Machine-learning estimates, not calculations

When Mn on Hf's site next to Y on Hf's site in monoclinic HfO2 (P21/c) is calculated with estimated HSE06 (remark: shallow levels aren't counted), the ε(-1/-2) above the valence band maximum is 2.08 eV. We ran ML-HSE06 on As on Zr's site next to Hf on Zr's site in monoclinic ZrO2 (remark: shallow levels aren't counted) and found that its transition level above valence band (-1/-3) is 4.6 eV. We ran surrogate HSE06 on the nearest-neighbour pair of the K interstitial and the V_Si defect in alpha-quartz SiO2 (remark: shallow levels aren't counted) and found that its position of the -2/-3 level above the VBM is 5.34 eV. We ran estimated HSE06 on Te on O's site next to interstitial Cu in α-Al2O3 (remark: shallow levels aren't counted) and found that its position of the +3/+2 level above the VBM is 1.34 eV. We ran surrogate HSE06 on a nearest-neighbor pair of a Li_B substitution and Fe in place of one B atom in h-BN (remark: shallow levels aren't counted) and found that its location of ε(-2/-3) above the valence band edge is 5.22 eV.